Estimates for ideal, clean interfaces

Task: estimate the ML-estimated r²SCAN+rVV10 result for the hexagonal Hf₅Si₃(0001)/L21 Co₂MnAl(111) interface.
Answer: work of separation W_sep 4.56 J m⁻²